Surrogate-model predictions (not first-principles results).

1. IrY/a-ZrO₂: ML-DFT-r2SCAN (remark: a learned potential made the glass; this method failed a lab check) Φm,eff 3.6 eV
2. β-AlGaO3/β-In0.5Ga1.5O3 on β-Ga2O3(−201): an ML model of a dielectric-dependent hybrid + spin-orbit coupling (remark: this method failed a lab check) valence band offset (first layer relative to the second layer) -0.5 eV
3. CuAlSnTe₄ (space group P1̄): ML-r²SCAN and r²SCAN+rVV10 static dielectric constant κ 13
4. film of Ga(010) on KTaO₃(110) (cubic perovskite structure): ML-r²SCAN+rVV10 with HSE06 band edges Schottky barrier height for electrons -0.4 eV
5. crystalline HfTiN2 on amorphous SiO2: ML-DFT-r2SCAN (remark: a learned potential made the glass; this method failed a lab check) Φm,eff 3.3 eV
6. Al₃₈CoN₃₉ (space group P31m), Va_N⁰ defect, nitrogen-rich environment: ML-DFT-r2SCAN E_form 3.2 eV
7. Ca₉La₂Sn₆Au₂S₂₅(131) surface (space group Cmmm): an ML model of the study of adsorption in HSE06 (starting from r²SCAN's structures) sulfur adsorption energy calculated with the HSE06 hybrid functional -0.2 eV
8. Sr₂CuScO₄ (space group P4/mmm), Va_O⁰ defect, oxygen-rich environment: ML-DFT-r2SCAN E_form 5.1 eV
9. Ge₀.₁₈₇₅Si₀.₈₁₂₅/Ge₀.₈₁₂₅Si₀.₁₈₇₅ interface on Ge(110): ML-HSE06 + spin-orbit coupling (remark: this method failed a lab check) valence band offset (first layer relative to the second layer) -0.3 eV
10. HfFe₄Ge₈ (space group I4/mmm): ML-DFT-PBEsol electrical resistivity at 300 K 88 μΩ-cm
11. CaRu₂Si₂ (space group I4/mmm), Va_Ca migration, path: the easiest: ML-r²SCAN on a learned potential's paths migration barrier 2.1 eV
12. NiSi₂(111)–ML PtTe₂ interface: ML-r²SCAN+rVV10 energy per unit area to separate the interface into unrelaxed slabs 0.8 J m-2
13. Sc₂ZrTe₂ (space group I4/mmm): ML-rev-vdW-DF2 enthalpy of formation -0.9 eV atom⁻¹
14. Pm3̄m Ni₃Si(100)/P4₂/mnm MgF₂(100) interface: ML-r²SCAN+rVV10 with HSE06 band edges (remark: this method failed a lab check) Schottky barrier height for electrons 2.9 eV
15. Sn₄S₅(100) surface (space group C2/m): ML-DFT-r2SCAN ionization energy 5.1 eV
16. Cd₄Sb₃TaO₁₂ (space group P1̄): ML-DFT-r2SCAN estimated band gap Eg 1.7 eV
17. Zn(0001)–ML WSSe (S side down) interface: ML-r²SCAN+rVV10 energy per unit area to separate the interface into unrelaxed slabs 0.4 J m-2
18. PdSe₂O₆F₂ (space group P3̄): ML-DFT-HSE06 estimated band gap Eg 3.5 eV
19. Nb₅Sb₄(120) surface (space group I4/m): ML-DFT-r2SCAN work function Φ 4.5 eV
20. amorphous Ta₀.₅₈Hf₀.₂₉Y₀.₁₃O₂.₂₂₅: ML-r²SCAN+rVV10 (remark: a learned potential made the glass) formation energy -3.3 eV atom⁻¹
21. V₁₅Mo₄O₄₃(101̄1) surface (space group P3m1): ML-DFT-r2SCAN work function Φ 5.8 eV
22. Ba2Sc7Hf2In3Zr3O2 (space group P4mm): ML-DFT-r2SCAN estimated band gap Eg 0.0 eV
23. La₆Ir₃Cu (space group P2₁/m): ML-r²SCAN+rVV10 bulk elastic modulus 50 GPa
24. Rh2MnAl (space group P4/mmm): ML-DFT-r2SCAN elastic shear modulus 99 GPa